* orthorhombic cesium zinc selenide (Cs2ZnSe2) (Ccc2, No. 37), at 300 K: ML-r2SCAN+rVV10 volumetric heat capacity at constant volume 1.11 MJ/(m³ K)
* cubic lithium niobium selenide (Li3NbSe4) (P-43m, No. 215), at 300 K: ML-r2SCAN+rVV10 volumetric heat capacity at constant volume 1.26 MJ/(m³ K)
* AuGd3O6 (P-1), at 300 K: ML-r2SCAN volumetric heat capacity at constant volume 2.40 MJ/(m³ K)
* orthorhombic Zn3TeSe6 (Cmc21, No. 36), at 300 K: ML-r2SCAN volumetric heat capacity at constant volume 1.54 MJ/(m³ K)